formula & theory & free energy of grain boundary segregation [eV] \\
\hline
solid solution of thallium in silver at a temperature of 600 K & ML-r²SCAN & -0.24 \\